Estimated by a model fitted to DFT

Formula	System	Theory	Remark	Result
4H-SiC	Al on Si's site next to Fe on Si's site	ML-HSE06	shallow levels aren't counted	(+1/0) level measured from the valence band maximum 0.12 eV
β-Si3N4	complex of a carbon atom occupying a nitrogen site and carbon replacing a silicon atom	ML-predicted HSE06	shallow levels aren't counted	energy of the +2/+1 transition above the valence band top 0.46 eV